Within ML-r²SCAN, a-Nb2O5–B2O3 (54 mol% Nb2O5, 46 mol% B2O3) (remark: a learned potential made the glass) is found to have a total dielectric constant (electronic + ionic) of 13.
Within ML-r2SCAN+rVV10, CaGeBi [Cmcm] is found to have a rigidity modulus of 24 GPa.
Within ML-r²SCAN, Ta with Cr in solid solution (400 K) is found to have an intergranular segregation free energy of -0.6 eV.
a CdS0.4375Se0.5625/In0.0625Al0.3125Ga0.625Sb heterostructure, strained to GaSb (110) was studied in ML-HSE06 + SOC (remark: this method failed a lab check), where its valence band offset E_v(CdS0.4375Se0.5625) − E_v(In0.0625Al0.3125Ga0.625Sb) equals -1.6 eV.